Machine-learning estimates, not calculations

crystal & method & remark & result \\
\hline
L12 VIr$_{3}$(100)/hexagonal Sm(0001) interface & ML-predicted r2SCAN+rVV10 & - & ideal work of separation (W$_{sep}$) 4.34 J/m2 \\
P-3m1 ZrTe2(0001) on P-6m2 TaN(10-10) & ML-predicted r2SCAN+rVV10 & - & ideal work of separation (W$_{sep}$) 0.41 J/m2 \\
Ag(001) on B-ended Ta2B(001) (CuAl2 structure) & ML-predicted r2SCAN+rVV10 & this method has passed no lab check, and failed one on pairs that react & separation work 2.72 J/m2 \\
C15 MgCu$_{2}$(100)/orthorhombic K$_{2}$S$_{3}$(100) interface & ML-predicted r2SCAN+rVV10 & this method failed a lab check: work of separation & ideal work of separation (W$_{sep}$) 1.6 J/m2 \\
Pnma CaZrO3(100) on Fd-3m Si(110) & ML-predicted r2SCAN+rVV10 & - & ideal work of separation (W$_{sep}$) 1.93 J/m2 \\
Fd-3m ZrW2(100) on Pmmn RuB2(110) & ML-predicted r2SCAN+rVV10 & - & ideal work of separation (W$_{sep}$) 4.82 J/m2 \\
Pm-3m NiAl(111) on I4/m Ti5Se4(110) & ML-predicted r2SCAN+rVV10 & - & ideal work of separation (W$_{sep}$) 1.83 J/m2 \\
C15 HfMo$_{2}$(110)/orthorhombic PbBr$_{2}$(101) interface & ML-predicted r2SCAN+rVV10 & this method failed a lab check: work of separation & ideal work of separation (W$_{sep}$) 1.96 J/m2 \\
TaN(10$\bar{1}$0) (P$\bar{6}$m2)/hexagonal InN(10$\bar{1}$0) interface & ML-predicted r2SCAN+rVV10 & this method failed a lab check: work of separation & ideal work of separation (W$_{sep}$) 1.51 J/m2 \\
P6/mmm AlB2(0001) on P-31m BaSb2O6(10-11) & ML-predicted r2SCAN+rVV10 & this method failed a lab check: work of separation & ideal work of separation (W$_{sep}$) 2.12 J/m2 \\
P4/mmm CuAu(101) on Fm-3m Au(111) & ML-predicted r2SCAN+rVV10 & - & ideal work of separation (W$_{sep}$) 2.48 J/m2 \\
Co(0001) on MgTiO3(0001) (ilmenite structure) & ML-predicted r2SCAN+rVV10 & this method failed a lab check: a work of adhesion's change between two substrates & separation work 0.73 J/m2 \\